Estimated by a model fitted to DFT

Calculations on interstitial lithium complexed with interstitial beryllium in cubic GaAs with surrogate DFT-HSE06 yield a binding energy (positive if they attract) (between neutral defects) of 0.35 eV. With ML-predicted DFT-HSE06, we obtain for interstitial carbon complexed with a nitrogen-for-oxygen substitution in monoclinic Ga₂O₃ a binding energy (positive if they attract) (between neutral defects) of 2.13 eV.